Estimated by a model fitted to DFT

ML-predicted r2SCAN+rVV10 run on tetragonal TiAl(001) on a cubic Ca(111) substrate finished: work per unit area to separate the interface into two free surfaces = 1.92 J m-2
ML-predicted r2SCAN+rVV10 run on cubic HfC(100) on a rhombohedral RbTmS₂(101̄1) substrate (remark: this method failed a lab check: work of separation) finished: work per unit area to separate the interface into two free surfaces = 0.53 J m-2
ML-predicted r2SCAN+rVV10 run on cubic VN(100) on a tetragonal ZrH₂(101) substrate finished: work per unit area to separate the interface into two free surfaces = 2.13 J m-2
ML-predicted r2SCAN+rVV10 run on pyrite-type CuS₂(110) on a tetragonal BaTiO₃(210) substrate (remark: this method failed a lab check: work of separation) finished: work per unit area to separate the interface into two free surfaces = 0.83 J m-2
ML-predicted r2SCAN+rVV10 run on tetragonal TaAs(001) on a tetragonal MgF₂(110) substrate (remark: this method failed a lab check: work of separation) finished: work per unit area to separate the interface into two free surfaces = 0.82 J m-2
ML-predicted r2SCAN+rVV10 run on Fd-3m LaRu2(110) on Cmc21 Bi2SiO5(100) (remark: this method failed a lab check: work of separation) finished: work per unit area to separate the interface into two free surfaces = 2.71 J m-2
ML-predicted r2SCAN+rVV10 run on orthorhombic RuP₂(010) on a tetragonal CuInSe₂(101) substrate finished: work per unit area to separate the interface into two free surfaces = 0.86 J m-2
ML-predicted r2SCAN+rVV10 run on fcc Rh(111) on a SiO₂(110) (I4̄2d) substrate (remark: this method failed a lab check: work of separation) finished: work per unit area to separate the interface into two free surfaces = 1.63 J m-2
ML-predicted r2SCAN+rVV10 run on P-3m1 Li2CeP2(0001) on P63/mmc WS2(0001) finished: work per unit area to separate the interface into two free surfaces = 0.38 J m-2
ML-predicted r2SCAN+rVV10 run on tetragonal Zr₃Te(110) on a tetragonal VNi₃(101) substrate finished: work per unit area to separate the interface into two free surfaces = 4.9 J m-2
ML-predicted r2SCAN+rVV10 run on rock-salt LaBi(100) on a rock-salt KF(100) substrate (remark: this method failed a lab check: work of separation) finished: work per unit area to separate the interface into two free surfaces = 0.37 J m-2
ML-predicted r2SCAN+rVV10 run on cubic YZn(110) on an orthorhombic CaAg(111) substrate finished: work per unit area to separate the interface into two free surfaces = 1.64 J m-2